Machine-learning estimates, not calculations

Within ML-estimated HSE06, the Ba_Zr-Mg_Zr associate in monoclinic ZrO2 (remark: shallow levels aren't counted) is found to have an E(−2/−4) - E_VBM of 2.48 eV.